Machine-learning estimates, not calculations

With surrogate HSE06, we obtain for a nearest-neighbor pair of Se substituting for O and Sc in place of one Hf atom in monoclinic HfO2 (space group P21/c) (remark: shallow levels aren't counted) a +1/-1 level below the conduction band minimum of 3.5 eV.

Calculations on Be migration by the interstitial mechanism in SiC (space group F-43m) (3C, charge 0) with surrogate r2SCAN yield an activation energy for migration of 2.11 eV.